Estimated by a model fitted to DFT

## wurtzite GaN, Be–O defect pair (Be_i–O_N)
ML-HSE06 results
binding energy (positive if they attract) (Fermi level at the valence band's top): -1.23 eV

## zinc-blende GaSb, H–Ti defect pair (H_i–Ti_Ga)
ML-estimated HSE06 results
binding energy (positive if they attract) (Ti_Ga(+1) + H_i(+1) → Ti_Ga–H_i(+2)): -0.12 eV

## α-quartz SiO2 (P3221), I on O's site next to Zr on Si's site
surrogate HSE06 results
binding energy (positive if they attract) (I_O(0) + Zr_Si(-1) + e⁻ → I_O–Zr_Si(-2)): 1.6 eV

## m-HfO2, Cu–Br defect pair (Cu_i–Br_O)
ML-predicted HSE06 results
binding energy (positive if they attract) (Br_O(+2) + Cu_i(+2) → Br_O–Cu_i(+4)): -0.37 eV

## β-Ga2O3, Co–Ti defect pair (Co_i–Ti_Ga)
ML-HSE06 results
binding energy (positive if they attract) (Fermi level at mid-gap): -0.9 eV

## sinoite (Si2N2O), vacancy–Ga defect pair (Vac_N–Ga_O)
estimated HSE06 results
binding energy (positive if they attract) (Ga_O(-2) + v_N(-1) → Ga_O–v_N(-3)): 0.52 eV

## β-Si3N4, vacancy–In defect pair (Vac_N–In_Si)
ML-HSE06 results
binding energy (positive if they attract) (In_Si(-1) + v_N(+1) → In_Si–v_N(0)): 2.36 eV

## diamond cubic Si (Fd-3m), Mn–vacancy defect pair (Mn_i–Vac_Si)
ML-HSE06 results
binding energy (positive if they attract) (Fermi level at the conduction band's bottom): 2.78 eV

## baddeleyite (ZrO2), W–F defect pair (W_Zr–F_O)
ML-estimated HSE06 results
binding energy (positive if they attract) (F_O(+1) + W_Zr(0) → F_O–W_Zr(+1)): 0.02 eV

## zinc-blende ZnS (F-43m), F–C defect pair (F_i–C_Zn)
surrogate HSE06 results
binding energy (positive if they attract) (C_Zn(0) + F_i(-1) → C_Zn–F_i(-1)): 0.75 eV

## corundum (Al2O3), H–Ag defect pair (H_i–Ag_Al)
ML-estimated HSE06 results
binding energy (positive if they attract) (Ag_Al(0) + H_i(+1) → Ag_Al–H_i(+1)): 0.77 eV

## molybdenite (MoS2) (P63/mmc), vacancy–Br defect pair (Vac_S–Br_S)
surrogate HSE06 results
binding energy (positive if they attract) (Br_S(+1) + v_S(-2) → Br_S–v_S(-1)): 0.83 eV

## InGaZnO4 (P2/m), P on Zn's site next to Sn on Ga's site, an ordered alloy
surrogate HSE06 results
binding energy (positive if they attract) (Fermi level at the valence band's top): -0.96 eV

## diamond (C), Fe–F defect pair (Fe_i–F_i)
ML-predicted HSE06 results
binding energy (positive if they attract) (F_i(-1) + Fe_i(+2) → F_i–Fe_i(+1)): 3.05 eV

## HfSiO4 (I41/amd), Ta on Hf's site next to interstitial H
ML-estimated HSE06 results
binding energy (positive if they attract) (between neutral defects): 2.71 eV

## 4H-SiC, S–In defect pair (S_C–In_Si)
ML-HSE06 results
binding energy (positive if they attract) (Fermi level at mid-gap): 1.25 eV